# Neural-network predictions (not first-principles results)

Within ML-DFT-r2SCAN, amorphous nickel-yttrium-tantalum (78 at.% Ni, 12 at.% Y and 10 at.% Ta) (remark: a learned potential made the glass) is found to have a density of 9.4 g/cm³.
amorphous La60Ta36Ba4 oxide was studied in ML-r2SCAN+rVV10 (remark: a learned potential made the glass), where its density equals 7.0 g/cm³.
amorphous Hf$_{14.3}$Ta$_{9.6}$Zr$_{5}$Mg$_{4.3}$O$_{66.8}$ was studied in ML-r2SCAN+rVV10 (remark: a learned potential made the glass), where its density equals 7.9 g/cm³.
Within ML-r2SCAN+rVV10, amorphous In$_{22}$Y$_{9.2}$Si$_{7.3}$O$_{61.5}$ (remark: a learned potential made the glass) is found to have a density of 5.7 g/cm³.
amorphous Sn$_{20.7}$Zr$_{10}$Ti$_{2.7}$O$_{66.7}$ was studied in ML-r2SCAN+rVV10 (remark: a learned potential made the glass), where its density equals 6.0 g/cm³.
amorphous Ti56Ni31La13 oxide was studied in ML-r2SCAN+rVV10 (remark: a learned potential made the glass), where its density equals 4.8 g/cm³.
amorphous silicon-arsenic-antimony-tellurium (46 at.% Si, 11 at.% As, 16 at.% Sb and 27 at.% Te) was studied in ML-r2SCAN+rVV10 (remark: a learned potential made the glass), where its density equals 4.4 g/cm³.
amorphous Hf$_{21.9}$Ba$_{17.2}$O$_{60.9}$ was studied in ML-r2SCAN+rVV10 (remark: a learned potential made the glass), where its density equals 7.2 g/cm³.